- Pd (111)/Mo2N (101) stack: ML-r2SCAN+rVV10 (remark: this method failed a lab check) min(W_sep, 2γ_metal) 3.53 J/m^2
- CuZn (110)/corundum-structured In2O3 (11−20) stack: ML-r2SCAN+rVV10 (remark: this method failed a lab check) min(W_sep, 2γ_metal) 1.44 J/m^2
- CuAu (101)/polar orthorhombic hafnia-structured ZrO2 (100) stack: ML-r2SCAN+rVV10 (remark: this method failed a lab check) min(W_sep, 2γ_metal) 0.86 J/m^2
- TiAl (101)/V2C (111) stack: ML-r2SCAN+rVV10 (remark: this method failed a lab check) min(W_sep, 2γ_metal) 3.68 J/m^2
- Ni (001)/C49-structured TiSi2 (010) stack: ML-r2SCAN+rVV10 (remark: this method failed a lab check) min(W_sep, 2γ_metal) 4.43 J/m^2
- Ir(001) on Ta2B(101) (CuAl2 structure): ML-r2SCAN+rVV10 (remark: this method failed a lab check) min(W_sep, 2γ_metal) 6.0 J/m^2
- Cu(001) on VB(101) (CrB structure): ML-r2SCAN+rVV10 (remark: this method failed a lab check) min(W_sep, 2γ_metal) 3.76 J/m^2
- Ga (010)/diamond-structured C (110) stack: ML-r2SCAN+rVV10 (remark: this method failed a lab check) min(W_sep, 2γ_metal) 2.57 J/m^2